Approximate values from a learned model for possibly hypothetical materials.

We ran ML-r2SCAN+U on SrMn₃O₄ [P3₁] (remark: without LO-TO splitting) and found that its highest phonon wavenumber at q = 0 (without LO–TO splitting) is 603 cm^-1.
We ran ML-DFT-r2SCAN on Be₂BPN₄ [I4̄] and found that its estimated band gap E_g is 4.28 eV.
We ran ML-DFT-r2SCAN on Y₅Ge₃/GaSb (110) and found that its interfacial energy γ is -0.43 J/m^2.
We ran ML-DFT-r2SCAN on Na2SrAl4Si4O16 [Iba2] and found that its K_0 is 78 GPa.